Estimates, from a fitted model

Columns: ML-estimated lattice constant [nm]; ML-estimated heat of formation [eV/atom]
P4/mmm ZnAl: 0.3043 -0.07
P63/mcm Sc3.4454Ho1.4766Ge2.173Al0.906: 0.811 -0.82
P6$_{3}$mc Ga$_{3}$FePr$_{8}$: 0.996 -0.37
F-43m Nd4BCd: 0.969 -0.26
P6$_{3}$/m MnCaCO$_{3}$F$_{2}$: 0.5132 -2.66
P4/n TiI4O12: 1.007 -0.79
P$\bar{6}$m2 Ga$_{0.3}$Al$_{0.7}$Se: 0.3848 -0.98
P-3m1 Ba3Nb2CdO9: 0.5822 -3.00
P63/mmc Zr2AuSn: 0.4737 -0.65
P6$_{3}$/mmc PbZnY: 0.4489 -0.51
P$\bar{3}$m1 FeBi$_{4}$Te$_{7}$: 0.4412 -0.17
P6$_{3}$/mmc MoRu$_{2}$: 0.3704 -0.04
I4mm PdGa$_{3}$La: 0.4314 -0.76
P$\bar{6}$m2 Sc$_{49}$Ce$_{25}$P$_{33}$: 0.4736 -1.13
P6/mmm SnNi$_{3}$CoY: 0.5543 -0.43
P-3m1 Tl4As2O7: 0.5960 -1.23
F$\bar{4}$3m Y$_{4}$SCd: 1.051 -0.85
Fd$\bar{3}$m NiAl$_{2}$Ti$_{3}$C: 1.110 -0.70
Pm$\bar{3}$m Au$_{3}$Hf: 0.4146 -0.52
I$\bar{4}$m2 AgP$_{3}$Ge$_{2}$: 0.4651 -0.06
I4$_{1}$/amd CaLi$_{4}$N$_{2}$: 0.4258 -0.56
I4/mmm Fe$_{2}$CeSi$_{2}$: 0.3989 -0.60
R-3c MgRuO3: 0.5310 -1.89
Fm$\bar{3}$m Ir$_{2}$AlSc: 0.5975 -1.03
P$\bar{4}$2$_{1}$m Y$_{2}$Be$_{2}$TiO$_{7}$: 0.798 -3.51
P42/mbc Mn0.47Co0.53Sb2O4: 0.872 -1.53
P4/nmm MgAsPt: 0.4941 -0.67
I4$_{1}$/amd CrH$_{12}$CuN$_{4}$O$_{4}$: 0.860 -0.69
P4$_{2}$/mmc Cs$_{0.94}$K$_{0.06}$AgC$_{2}$: 0.5452 0.27
R$\bar{3}$m Pd$_{3}$Cs$_{2}$OF$_{12}$: 0.863 -1.80
P2$_{1}$3 RhSi$_{0.98}$B$_{0.02}$: 0.5271 -0.76
P$\bar{3}$ F$_{2}$MgO$_{6}$S$_{2}$: 0.5874 -2.05